Estimates, from a fitted model

Table. ML-estimated Debye temperature [K].
Eu2TiSi3, 323
Dy3Ti5O, 285
MoReSi, 351
Ge₄Pd, 306
Pm-3n Nb3Sn0.45Ge0.45, 273
KFeAs, 242
SrZn₅Sb₄, 205
I4/mmm Cu₂Cr₃(AsSe)₂, 248
AlYbBi₃, 137
Sr₈Ga₄.₃₇Si₄₁.₆₃, 427
Zr2MnGa, 304
Zr3NbSn2N2, 339
R3m La₄HgSb₄S, 213
YAu₆Sn₆, 167
Ca₃Cu₆Sb₆MoP₂, 251
YOInS₂, 290
Sc₄Ru₇As₆, 354
NdAl₇Ir₃, 373
Pm-3m VCo, 411
Nb₀.₂Mo₀.₈, 423
P6₃/mcm Er₄.₉₄La₀.₀₆Al₃, 237
Nb₀.₁₄Zr₀.₈₆, 236
Ba₂CuTe₀.₉₁Mo₀.₀₉O₆, 348
S4Zn5, 330